A fitted model's guesses for real and hypothetical materials (not first-principles results).

When cubic PtSn2(111) grown on hexagonal TlInS2(0001) is calculated with ML-r2SCAN+rVV10 (remark: this method failed a lab check), the work of interfacial separation is 0.35 J/m^2.

We ran ML-r2SCAN+rVV10 on bcc Li(110) grown on β-TeO3(01-12) (remark: this method failed a lab check) and found that its work of interfacial separation is 6.03 J/m^2.

We ran ML-r2SCAN+rVV10 on Pmc21 AlInN2(010) [wurtzite (10-10)] on Fd-3m Lu2Sn2O7(110) (remark: this method failed a lab check) and found that its work of interfacial separation is 1.43 J/m^2.

We ran ML-r2SCAN+rVV10 on rhombohedral Sb(0001) grown on WC-type ZrTe(10-10) (remark: this method failed a lab check) and found that its work of interfacial separation is 0.32 J/m^2.

When marcasite-type NiSb2(010) grown on monoclinic Ni3Sn4(100) is calculated with ML-r2SCAN+rVV10 (remark: this method failed a lab check), the work of interfacial separation is 1.98 J/m^2.

We ran ML-r2SCAN+rVV10 on P4/mmm CoPt(100) on Fm-3m Cu(100) (remark: this method failed a lab check) and found that its work of interfacial separation is 3.73 J/m^2.

We ran ML-r2SCAN+rVV10 on tetragonal Ta5Si3(110) grown on tetragonal SnO2(110), fit 3 (remark: this method failed a lab check) and found that its work of interfacial separation is 3.22 J/m^2.

When P-3m1 PdTe2(0001) on R-3 ZnPdF6(01-12) is calculated with ML-r2SCAN+rVV10 (remark: this method failed a lab check), the work of interfacial separation is 0.64 J/m^2.

We ran ML-r2SCAN+rVV10 on P63/mcm Zr5Si3(0001) on R-3m KHoS2(0001) (remark: this method failed a lab check) and found that its work of interfacial separation is 0.74 J/m^2.

We ran ML-r2SCAN+rVV10 on Fm-3m CaF2(110) on Fm-3m Pb(100) (remark: this method failed a lab check) and found that its work of interfacial separation is 0.39 J/m^2.

When monoclinic V2O5(001) grown on hexagonal WSe2(0001) is calculated with ML-r2SCAN+rVV10 (remark: this method failed a lab check), the work of interfacial separation is 0.32 J/m^2.

We ran ML-r2SCAN+rVV10 on cubic SrTe(100) grown on cubic GeTe(110) (remark: this method failed a lab check) and found that its work of interfacial separation is 0.42 J/m^2.

When cubic LaS(100) grown on orthorhombic YAlO3(100) is calculated with ML-r2SCAN+rVV10 (remark: this method failed a lab check), the work of interfacial separation is 1.07 J/m^2.

We ran ML-r2SCAN+rVV10 on tetragonal AlInP2(100) [zincblende (110)] grown on cubic BaS(100) (remark: this method failed a lab check) and found that its work of interfacial separation is 0.51 J/m^2.

When tetragonal LaOCl(001) grown on cubic C(110) is calculated with ML-r2SCAN+rVV10 (remark: this method failed a lab check), the work of interfacial separation is 0.33 J/m^2.

We ran ML-r2SCAN+rVV10 on cubic HoTl(111) grown on trigonal ZrO2(0001) (remark: this method failed a lab check) and found that its work of interfacial separation is 1.48 J/m^2.

When rhombohedral MoS2(0001) grown on monoclinic Cu2GeSe3(010) is calculated with ML-r2SCAN+rVV10 (remark: this method failed a lab check), the work of interfacial separation is 0.24 J/m^2.

We ran ML-r2SCAN+rVV10 on trigonal SiTe2(10-10) grown on hexagonal BN(0001) (remark: this method failed a lab check) and found that its work of interfacial separation is 0.24 J/m^2.

We ran ML-r2SCAN+rVV10 on cubic BaNbO3(100) grown on tetragonal CuAl2(110) (remark: this method failed a lab check) and found that its work of interfacial separation is 1.72 J/m^2.

We ran ML-r2SCAN+rVV10 on cubic ZnS(110) grown on rhombohedral CsICl2(12-32) (remark: this method failed a lab check) and found that its work of interfacial separation is 0.30 J/m^2.

When I4/mcm Hf2Ge(112) on R-3m CuInO2(01-12) is calculated with ML-r2SCAN+rVV10 (remark: this method failed a lab check), the work of interfacial separation is 2.90 J/m^2.

We ran ML-r2SCAN+rVV10 on P4/mmm FePd(001) on Fm-3m Au(111) (remark: this method failed a lab check) and found that its work of interfacial separation is 3.52 J/m^2.

When monoclinic Pt6Si5(001) grown on cubic GeTe(100) is calculated with ML-r2SCAN+rVV10 (remark: this method failed a lab check), the work of interfacial separation is 1.54 J/m^2.

We ran ML-r2SCAN+rVV10 on P4/nmm LaSF(001) on Fd-3m La2Sn2O7(100) (remark: this method failed a lab check) and found that its work of interfacial separation is 1.18 J/m^2.